Approximate values from a learned model for possibly hypothetical materials (not calculations).

| formula | symmetry | method | result |
|---|---|---|---|
| ZnPd5P | Cm | ML-r2SCAN, quasi-harmonic to first order | average linear CTE at 300 K (r2SCAN) 12.9 ppm/K |
| MnMg3 | Pm-3m | ML-r2SCAN, quasi-harmonic to first order | average linear CTE at 300 K (r2SCAN) 20.2 ppm/K |
| CNTi4 | No. 10 | ML-r2SCAN, quasi-harmonic to first order | average linear CTE at 300 K (r2SCAN) 5.8 ppm/K |
| Mg2InSb2Au | F-43m | ML-r2SCAN | direction-averaged coefficient of linear thermal expansion (CLTE) at 300 K 14.1 ppm/K |
| Y3Al | Pm-3m | ML-r2SCAN | direction-averaged coefficient of linear thermal expansion (CLTE) at 300 K 11.1 ppm/K |
| AlNaO7P2 | No. 14 | ML-r2SCAN, quasi-harmonic to first order | average linear CTE at 300 K (r2SCAN) 9.8 ppm/K |
| RhZn | No. 62 | ML-r2SCAN, quasi-harmonic to first order | average linear CTE at 300 K (r2SCAN) 11.5 ppm/K |
| La3Ni2P3Sn2 | No. 139 | ML-r2SCAN | direction-averaged coefficient of linear thermal expansion (CLTE) at 300 K 12.7 ppm/K |
| Ga7N16Nd3Zr7 | No. 160 | ML-r2SCAN | direction-averaged coefficient of linear thermal expansion (CLTE) at 300 K 7.2 ppm/K |
| Cl2MoO2 | No. 155 | ML-r2SCAN, quasi-harmonic to first order | average linear CTE at 300 K (r2SCAN) 26.7 ppm/K |
| MgNiS2 | No. 166 | ML-r2SCAN, quasi-harmonic to first order | average linear CTE at 300 K (r2SCAN) 13.8 ppm/K |
| Ge3N3Na | No. 26 | ML-r2SCAN, quasi-harmonic to first order | average linear CTE at 300 K (r2SCAN) 8.8 ppm/K |
| K2Li2PuS4 | No. 12 | ML-r2SCAN+rVV10, quasi-harmonic to first order | average linear CTE at 300 K (r2SCAN) 21.7 ppm/K |
| Al3ScN4 | Pm-3m | ML-r2SCAN | direction-averaged coefficient of linear thermal expansion (CLTE) at 300 K 7.7 ppm/K |
| Ni4Sn5Zn6 | No. 2 | ML-r2SCAN, quasi-harmonic to first order | average linear CTE at 300 K (r2SCAN) 16.6 ppm/K |
| MoNO4P | No. 85 | ML-r2SCAN, quasi-harmonic to first order | average linear CTE at 300 K (r2SCAN) 10.4 ppm/K |